{"formula": "HfN(100)/1L-Bi2Se3 junction", "xc": "ML-r2SCAN+rVV10", "work of adhesion W_adh for rigid separation [J/m^2]": 2.18}
{"formula": "Cd(10-10)/1L-Sb2Te3 junction", "xc": "ML-r2SCAN+rVV10", "work of adhesion W_adh for rigid separation [J/m^2]": 0.45}
{"formula": "Sb(0001)/1L-α-In2Se3 (octahedral In down) junction", "xc": "ML-r2SCAN+rVV10", "work of adhesion W_adh for rigid separation [J/m^2]": 0.29}
{"formula": "monolayer HfS2 on Co(0001)", "xc": "ML-r2SCAN+rVV10", "work of adhesion W_adh for rigid separation [J/m^2]": 1.17}
{"formula": "monolayer Bi2Te3 on Pd(100)", "xc": "ML-r2SCAN+rVV10", "work of adhesion W_adh for rigid separation [J/m^2]": 2.42}
{"formula": "In(001)/1L-MoS2 junction", "xc": "ML-r2SCAN+rVV10", "work of adhesion W_adh for rigid separation [J/m^2]": 0.43}
{"formula": "PdBi2/1L-α-In2Se3 (octahedral In down) junction", "xc": "ML-r2SCAN+rVV10", "work of adhesion W_adh for rigid separation [J/m^2]": 0.49}
{"formula": "Co(0001)/1L-antimonene junction", "xc": "ML-r2SCAN+rVV10", "work of adhesion W_adh for rigid separation [J/m^2]": 1.45}
{"formula": "V(110)/1L-MoSSe (Se side down) junction", "xc": "ML-r2SCAN+rVV10", "work of adhesion W_adh for rigid separation [J/m^2]": 1.84}
{"formula": "RhTe2/1L-WSSe (Se side down) junction", "xc": "ML-r2SCAN+rVV10", "work of adhesion W_adh for rigid separation [J/m^2]": 0.31}
{"formula": "Mo(110)/1L-MoSi2N4 junction", "xc": "ML-r2SCAN+rVV10", "work of adhesion W_adh for rigid separation [J/m^2]": 0.87}
{"formula": "Pt(110)/1L-SnSe2 junction", "xc": "ML-r2SCAN+rVV10", "work of adhesion W_adh for rigid separation [J/m^2]": 2.59}
{"formula": "HfSiS/1L-PtSe2 junction", "xc": "ML-r2SCAN+rVV10", "work of adhesion W_adh for rigid separation [J/m^2]": 0.30}
{"formula": "NiAl(110)/1L-GaTe junction", "xc": "ML-r2SCAN+rVV10", "work of adhesion W_adh for rigid separation [J/m^2]": 0.54}
{"formula": "Rh(110)/1L-WSSe (S side down) junction", "xc": "ML-r2SCAN+rVV10", "work of adhesion W_adh for rigid separation [J/m^2]": 1.63}
{"formula": "Ru(11-20)/1L-ZrS3 junction", "xc": "ML-r2SCAN+rVV10", "work of adhesion W_adh for rigid separation [J/m^2]": 5.13}
{"formula": "Pd(100)/1L-phosphorene junction", "xc": "ML-r2SCAN+rVV10", "work of adhesion W_adh for rigid separation [J/m^2]": 3.11}
{"formula": "TiC(100)/1L-MoSi2N4 junction", "xc": "ML-r2SCAN+rVV10", "work of adhesion W_adh for rigid separation [J/m^2]": 0.39}
{"formula": "monolayer SnS on Ga(010)", "xc": "ML-r2SCAN+rVV10", "work of adhesion W_adh for rigid separation [J/m^2]": 0.96}
{"formula": "monolayer SnS2 on ZrSiSe", "xc": "ML-r2SCAN+rVV10", "work of adhesion W_adh for rigid separation [J/m^2]": 0.23}
{"formula": "Rh(111)/1L-Sb2Te3 junction", "xc": "ML-r2SCAN+rVV10", "work of adhesion W_adh for rigid separation [J/m^2]": 2.00}
{"formula": "Cd(10-10)/1L-ZrS3 junction", "xc": "ML-r2SCAN+rVV10", "work of adhesion W_adh for rigid separation [J/m^2]": 0.40}
{"formula": "Co(10-10)/1L-GaTe junction", "xc": "ML-r2SCAN+rVV10", "work of adhesion W_adh for rigid separation [J/m^2]": 1.02}
{"formula": "NiTe2/1L-PdSe2 junction", "xc": "ML-r2SCAN+rVV10", "work of adhesion W_adh for rigid separation [J/m^2]": 0.32}